Calculated results with some random noise added

compound	space group	system	method	remark	result
monoclinic Ga$_2$O$_3$	-	zirconium–iron defect pair ($\mathrm{Zr_{Ga}}$–$\mathrm{Fe_{Ga}}$)	approximate HSE06	-	complex binding energy (neutral pair from neutral constituents, energy released on pairing) 0.94 eV
4H-SiC	P63mc	Be on Si's site next to Ge on Si's site	approximate HSE06	-	complex binding energy (Fermi energy at the conduction band edge, energy released on pairing) 0.07 eV
β-Si3N4	P63/m	O on N's site next to interstitial O	approximate HSE06	-	complex binding energy ($\mathrm{O_{N}}^{•}$ + $\mathrm{O_{i}}$′ → ($\mathrm{O_{N}}$–$\mathrm{O_{i}}$)$^{×}$, energy released on pairing) 2.2 eV
cubic In$_2$O$_3$	-	vacancy–gallium defect pair ($\mathrm{v_{In}}$–$\mathrm{Ga_{In}}$)	approximate HSE06	Ga_In–v_In(+2) can rearrange into a lower defect; the host may rearrange around Ga_In–v_In(+2); v_In(+2) can rearrange into a lower defect; the host may rearrange around v_In(+2)	complex binding energy ($\mathrm{Ga_{In}}^{×}$ + $\mathrm{v_{In}}^{••}$ → ($\mathrm{Ga_{In}}$–$\mathrm{v_{In}}$)$^{••}$, energy released on pairing) 0.3 eV
zinc-blende GaAs	F-43m	sulfur–copper defect pair ($\mathrm{S_{As}}$–$\mathrm{Cu_{Ga}}$)	approximate HSE06	-	complex binding energy (Fermi energy at mid-gap, energy released on pairing) 0.91 eV
tetragonal SnO	-	vacancy–indium defect pair ($\mathrm{v_{O}}$–$\mathrm{In_{Sn}}$)	approximate HSE06	-	complex binding energy (neutral pair from neutral constituents, energy released on pairing) 0.44 eV
monoclinic ZrO$_2$	-	vacancy–titanium defect pair ($\mathrm{v_{Zr}}$–$\mathrm{Ti_{Zr}}$)	approximate HSE06	Ti_Zr–v_Zr can rearrange into a lower defect; v_Zr can rearrange into a lower defect	complex binding energy (Fermi energy at mid-gap, energy released on pairing) 0.36 eV
2H-MoS$_2$	-	tantalum–nitrogen defect pair ($\mathrm{Ta_{Mo}}$–$\mathrm{N_{S}}$)	approximate HSE06	-	complex binding energy (neutral pair from neutral constituents, energy released on pairing) 1.18 eV
HfSiO4	I41/amd	Y on Hf's site next to a vacancy of O	approximate HSE06	-	complex binding energy ($\mathrm{Y_{Hf}}$′ + $\mathrm{v_{O}}^{×}$ → ($\mathrm{Y_{Hf}}$–$\mathrm{v_{O}}$)′, energy released on pairing) 0.57 eV
wurtzite AlN	P6$_3$mc	hydrogen–vacancy defect pair ($\mathrm{H_{i}}$–$\mathrm{v_{Al}}$)	approximate HSE06	v_Al can rearrange into a lower defect	complex binding energy ($\mathrm{v_{Al}}$′ + $\mathrm{H_{i}}^{•}$ → ($\mathrm{v_{Al}}$–$\mathrm{H_{i}}$)$^{×}$, energy released on pairing) 3.07 eV
rutile TiO$_2$	-	vacancy–niobium defect pair ($\mathrm{v_{Ti}}$–$\mathrm{Nb_{Ti}}$)	approximate HSE06	sensitive to the host's soft mode	complex binding energy ($\mathrm{Nb_{Ti}}^{•}$ + $\mathrm{v_{Ti}}$′′′′ → ($\mathrm{Nb_{Ti}}$–$\mathrm{v_{Ti}}$)′′′, energy released on pairing) 0.58 eV
diamond (C)	-	carbon–carbon defect pair ($\mathrm{C_{i}}$–$\mathrm{C_{i}}$)	approximate HSE06	-	complex binding energy (Fermi energy at the conduction band edge, energy released on pairing) 5.7 eV
cubic ZnS	-	hydrogen–sodium defect pair ($\mathrm{H_{i}}$–$\mathrm{Na_{Zn}}$)	approximate HSE06	-	complex binding energy (neutral pair from neutral constituents, energy released on pairing) 3.1 eV
wurtzite ZnO	P6$_3$mc	tin–sulfur defect pair ($\mathrm{Sn_{Zn}}$–$\mathrm{S_{O}}$)	approximate HSE06	-	complex binding energy ($\mathrm{S_{O}}^{×}$ + $\mathrm{Sn_{Zn}}^{•}$ + e⁻ → ($\mathrm{S_{O}}$–$\mathrm{Sn_{Zn}}$)$^{×}$, energy released on pairing) 0.02 eV
alpha-Al$_2$O$_3$	-	hafnium–carbon defect pair ($\mathrm{Hf_{Al}}$–$\mathrm{C_{O}}$)	approximate HSE06	-	complex binding energy ($\mathrm{C_{O}}^{×}$ + $\mathrm{Hf_{Al}}^{•}$ → ($\mathrm{C_{O}}$–$\mathrm{Hf_{Al}}$)$^{•}$, energy released on pairing) 0.65 eV
rutile GeO$_2$	-	vacancy–vacancy defect pair ($\mathrm{v_{O}}$–$\mathrm{v_{Ge}}$)	approximate HSE06	v_Ge–v_O can rearrange into a lower defect; v_Ge(0) can rearrange into a lower defect; the host may rearrange around v_Ge(0); v_Ge can rearrange into a lower defect	complex binding energy (neutral pair from neutral constituents, energy released on pairing) 5.06 eV